ML estimates (not first-principles results).

ML-DFT (r2SCAN) run on orthorhombic ScTaNbAl4Ni15 (Pmma, #51) finished: resistivity times mean free path = 24 ×10⁻¹⁶ Ω m²
ML-DFT (r2SCAN) run on tetragonal La4Ni2Al3 (I4_1/a, #88) finished: resistivity times mean free path = 29 ×10⁻¹⁶ Ω m²
ML-DFT (r2SCAN) run on tetragonal GaCuTe16Pd10 (P-4m2, #115) finished: resistivity times mean free path = 25 ×10⁻¹⁶ Ω m²
ML-DFT (r2SCAN) run on Mg2Ir3Sb (P-3m1) finished: resistivity times mean free path = 20 ×10⁻¹⁶ Ω m²
ML-DFT (r2SCAN) run on Sc4MgIr3 (R-3m) finished: resistivity times mean free path = 22 ×10⁻¹⁶ Ω m²
ML-DFT (r2SCAN) run on monoclinic Ca2Ir2Ge (C2/c, #15) finished: resistivity times mean free path = 61 ×10⁻¹⁶ Ω m²
ML-r²SCAN+rVV10 run on orthorhombic CaTe3 (Cmcm, #63) finished: resistivity times mean free path = 20 ×10⁻¹⁶ Ω m²
ML-DFT (r2SCAN) run on orthorhombic Ta2N3 (Fdd2, #43) finished: resistivity times mean free path = 31 ×10⁻¹⁶ Ω m²
ML-DFT (r2SCAN) run on Sr7Mg7Al4Zn7Ag8 (Pmm2) finished: resistivity times mean free path = 19 ×10⁻¹⁶ Ω m²
ML-DFT (r2SCAN) run on tetragonal Ca2RhAuSn (P4/nmm, #129) finished: resistivity times mean free path = 21 ×10⁻¹⁶ Ω m²
ML-DFT (r2SCAN) run on tetragonal Mg2ScTa4NbAl4 (P4/mmm, #123) finished: resistivity times mean free path = 19 ×10⁻¹⁶ Ω m²
ML-DFT (r2SCAN) run on orthorhombic Lu3Mn4Sn4 (Immm, #71) finished: resistivity times mean free path = 34 ×10⁻¹⁶ Ω m²
ML-DFT (r2SCAN) run on monoclinic Sn5O2N5 (C2/m, #12) finished: resistivity times mean free path = 50 ×10⁻¹⁶ Ω m²
ML-DFT (r2SCAN) run on Y3IrGa3 (C2/m) finished: resistivity times mean free path = 27 ×10⁻¹⁶ Ω m²
ML-DFT (r2SCAN) run on Cu3(HfO3)2 (Pnnm) finished: resistivity times mean free path = 72 ×10⁻¹⁶ Ω m²
ML-DFT (r2SCAN) run on rhombohedral Ca3Mn2Ge6Pt16 (R3, #146) finished: resistivity times mean free path = 31 ×10⁻¹⁶ Ω m²